* tetragonal Be(SCN)$_{2}$ (P$\bar{4}$m2, No. 115): ML-HSE06 predicted energy band gap 2.7 eV
* monoclinic MgBe$_{2}$H$_{6}$ (P2$_{1}$, No. 4): ML-r²SCAN modulus of rigidity 20 GPa
* tetragonal SrAl$_{4}$CdSn$_{2}$Sb$_{4}$As$_{4}$ (I$\bar{4}$2m, No. 121): ML-r²SCAN high-frequency dielectric constant ε$_{∞}$ (r2SCAN) 12
* trigonal Li$_{2}$Pt(IO$_{3}$)$_{6}$ (P3, No. 143), H$_\text{i}$ defect: ML-DD-RSH-CAM (remark: further charges may be stable) (+/0) charge transition level above the VBM 3.0 eV
* triclinic Sb$_{11}$O$_{2}$ (P1, No. 1): ML-r²SCAN ΔH$_{f}$ -0.2 eV per atom
* Ru3V on amorphous HfO2: ML-r²SCAN (remark: a learned potential made the glass) unrelaxed interfacial separation energy per unit area 2.4 J/m^2
* cubic LiPtSn (F$\bar{4}$3m, No. 216): ML-PBEsol bulk resistivity at room temperature 10 uOhm cm
* orthorhombic HfAlGe(001) surface (Pnma, No. 62): ML-r²SCAN vacuum work function 4.3 eV